{"compound": "Mg2ZnTe3(010) surface", "space_group": "Cc", "method": "ML-r2SCAN", "VBM depth below vacuum [eV]": 5.92}
{"compound": "Rb2SnTe4(011) surface", "space_group": "Pnma", "method": "ML-r2SCAN", "VBM depth below vacuum [eV]": 4.26}
{"compound": "ScMgCBr(10-10) surface", "space_group": "P6_3mc", "method": "ML-r2SCAN", "VBM depth below vacuum [eV]": 4.32}
{"compound": "ZnPbO2(111) surface", "space_group": "Pbca", "method": "ML-r2SCAN", "VBM depth below vacuum [eV]": 5.08}
{"compound": "Mg3Ga2P4(100) surface", "space_group": "C2/c", "method": "ML-r2SCAN+rVV10", "VBM depth below vacuum [eV]": 4.44}
{"compound": "FrCsAuSb2(041) surface", "space_group": "Cmcm", "method": "ML-r2SCAN+rVV10", "VBM depth below vacuum [eV]": 2.64}
{"compound": "SbSCl2(010) surface", "space_group": "Cm", "method": "ML-r2SCAN+rVV10", "VBM depth below vacuum [eV]": 6.60}
{"compound": "BaPo(BO3)2", "space_group": "R-3", "system": "(12-32) surface", "method": "ML-r2SCAN", "VBM depth below vacuum [eV]": 5.67}